formula & space group & case & theory & remark & result \\
\hline
BiGeTe2 & R-3m & - & ML-r²SCAN+rVV10 & - & formation energy per atom 0.01 eV atom⁻¹ \\
CoFeN2 & I-42d & - & ML-r²SCAN & - & free-carrier plasma frequency 2.54 eV \\
Sr2TaVO6 & I4/m & (001) surface & ML-r²SCAN & - & ionization potential (IP) 2.48 eV \\
cubic BaGePt & P213 & (100) face & ML-RPBE & - & RPBE ΔE_ads(*N) 0.55 eV \\
ML ZrS3 in contact with TaC (100) & - & - & ML-r²SCAN+rVV10 & - & unrelaxed work of separation W_sep 0.85 J m⁻² \\
Pd3Ga2S2 & R-3m & - & ML-HSE06 & - & estimated energy gap 0.00 eV \\
trigonal F6MnSn2 & P-3m1 & (0001) face & ML-r²SCAN+U & - & γ_surf 0.09 J m⁻² \\
NdMoO4Cl & Pbam & - & ML-HSE06 & 4f levels left out & estimated energy gap 4.01 eV \\
triclinic C16H24Cl2N2O4 & P-1 & - & ML-r²SCAN+rVV10 & - & average electron effective mass 6.4 m_e \\
bcc Ta (100) on top of cubic SrO (100) & - & - & ML-r²SCAN+rVV10 with HSE06 band edges & this method failed a lab check & electron barrier height 0.30 eV \\
I-43m Li3NbO4(100) on F-43m GaAs(111)A, fit 2 & - & - & ML-r²SCAN+rVV10 with HSE06 band edges & - & E_v(Li3NbO4) - E_v(GaAs) -4.06 eV \\
hexagonal Ba3C3N3Rh & P63/m & carbon vacancy & ML-DD-RSH-CAM & further charges may be stable & ε(+1/0) − E_v 0.32 eV \\
monoclinic Au2Cr2SeTe3 & C2 & - & ML-HSE06 & - & estimated energy gap 0.00 eV \\
tetragonal CdHgMg2S4 & I-42m & - & ML-r²SCAN & - & bulk modulus B 59 GPa \\
amorphous Si67Sr24B9 oxynitride with 65% N & - & - & ML-r²SCAN & a learned potential made the glass & zero-frequency dielectric constant 9.2 \\
In0.125Al0.875N/In0.0625Al0.6875Ga0.25N on GaN(10−10) & - & - & ML-HSE06+SOC & this method failed a lab check & E_v(In0.125Al0.875N) - E_v(In0.0625Al0.6875Ga0.25N) -0.10 eV \\